{"formula": "ScRh2B2C", "sg": "I4/mmm, tetragonal", "xc": "ML-r2SCAN meta-GGA", "universal anisotropy index (5G_V/GR + KV/KR − 6)": 4.9}
{"formula": "Rh2Zn3", "sg": "P4/m, tetragonal", "xc": "ML-r2SCAN meta-GGA", "universal anisotropy index (5G_V/GR + KV/KR − 6)": 1.10}